These calculated values have been blurred a little, so none is exact

monoclinic HfO2, Sc occupying one Hf site immediately neighbouring a single Ti atom replacing Hf by approximate HSE06 -> binding energy with the Fermi level at the conduction band's bottom 0.02 eV
monoclinic ZrO2, F_i-F_i complex by approximate HSE06 (remark: the host may rearrange around F_i–F_i(0); the host may rearrange around F_i(0); F_i can rearrange into a lower defect) -> charge-conserving binding energy for F_i(0) + F_i(0) → F_i–F_i(0) 1.45 eV
4H-SiC, F_C substitutional defect and an extra O atom between lattice sites side by side by approximate HSE06 -> binding energy with the Fermi level at the valence band's top 2.91 eV
wurtzite GaN, tin in place of one gallium atom next to a fluorine interstitial by approximate HSE06 (remark: F_i can rearrange into a lower defect) -> binding energy of the neutral pair 3.52 eV